# Output of a DFT surrogate

Ag3VO4 in R3m, (01-12) surface, from the bulk band edges | ML-HSE06 | ionisation energy: 6.42 eV
Ir2Si/β-Ga2O3 (100) stack | ML-r2SCAN with HSE06 band edges (remark: this method failed a lab check) | ΦBn: 0.54 eV
junction between LaAl0.25Y0.75O3 and LaAl0.5Lu0.5O3, strained to CaZr0.75Ti0.25O3 (001) | an ML model of a dielectric-dependent hybrid + spin-orbit coupling (remark: this method failed a lab check) | band offset CBM(LaAl0.5Lu0.5O3) − CBM(LaAl0.25Y0.75O3): -0.09 eV
V2HgGeTe5 in P-4m2, #115 | ML-PBEsol | electron-phonon resistivity at 300 K: 141 μΩ·cm
amorphous silicon-arsenic-selenium (4 at.% Si, 17 at.% As and 79 at.% Se) | ML-r2SCAN+D3 (remark: a learned potential made the glass) | estimated electronic band gap ignoring tail states: 1.66 eV
Hf2PtO in Cmmm, #65 | ML-r2SCAN | electron-phonon resistivity at 300 K: 32.3 μΩ·cm
amorphous gallium-germanium-silicon-selenium-sulfur (54 at.% Ga, 7 at.% Ge, 12 at.% Si, 7 at.% Se and 20 at.% S) | ML-r2SCAN+D3 (remark: a learned potential made the glass) | estimated electronic band gap ignoring tail states: 1.71 eV
Ag2ZnSnO4 in I-4, #82 | ML-r2SCAN+rVV10 | estimated energy band gap: 0.04 eV
LiCdCuF6 in P-31c | ML-r2SCAN+U | electron effective mass m*: 27.5 m0
Ba4GaN in C2/m, #12 | ML-r2SCAN+rVV10 | formation energy per atom: -0.45 eV atom⁻¹
(001) SmPdGe surface in Pnma, #62 | ML-r2SCAN | electron work function: 3.39 eV
BaSrAu4 in Immm, #71 | ML-r2SCAN | Drude plasma frequency: 4.30 eV
I4/m Ti5Te4(100) on Pmn21 Cu2ZnSiS4(010) | ML-r2SCAN+rVV10 (remark: this method failed a lab check) | W_sep: 0.28 J/m^2
a-Al27.4Mg14.1La1.3O57.2 | ML-r2SCAN+rVV10 (remark: a learned potential made the glass) | tensile modulus: 134 GPa
Ba2GeO4 in P21/c | ML-r2SCAN | modulus of elasticity in shear: 33.4 GPa
junction between In0.25Ga0.75As0.625Sb0.375 and InAsP (P fraction 0.75), strained to InP (001) | ML-HSE06 + spin-orbit coupling (remark: this method failed a lab check) | band offset CBM(InAs0.25P0.75) − CBM(In0.25Ga0.75As0.625Sb0.375): -0.07 eV
Sr2Zr3Al3 in P4/nmm, #129 | ML-r2SCAN | Drude plasma frequency: 2.28 eV
RbTbHf7Tl28Te30 in R-3, #148 | ML-r2SCAN (remark: without LO-TO splitting) | ω_max(Γ): 167 cm-1
barium tetragermanate-type BaSi4O9 in P321, #150, point defect Cr_Si | ML-HSE06 (remark: further charges may be stable) | transition level ε(0/-) measured from the VBM: 3.23 eV
Cs4Ta2Cu3Zn2Si7 in P-4m2, #115 | ML-r2SCAN+rVV10 | K0: 34.0 GPa
BaPd(SeO3)2 in C2/c, #15 | ML-HSE06 | estimated energy band gap: 3.49 eV
amorphous B/Si-doped Nb2O5 (12 cation % B and 5 cation % Si) | ML-r2SCAN+rVV10 (remark: a learned potential made the glass) | tensile modulus: 61 GPa
a-Ge27.2Al9.1O55.5N8.3 | an ML model of a learned potential | ρ_mass: 3.46 g cm⁻³
a-Al23.5Si10.2Sc4.2O62 | ML-r2SCAN (remark: a learned potential made the glass) | E_form: -3.13 eV atom⁻¹